formula, functional, remark, result
P21/m V2O5(001) on P43212 Y2Ge2O7(100), ML-r²SCAN+rVV10 with HSE06 band edges, -, valence offset (film less substrate) -0.77 eV
Mo(110) contact to monolayer SnS2, ML-r²SCAN+rVV10 with HSE06 band edges, this method failed a lab check, electron barrier 0.98 eV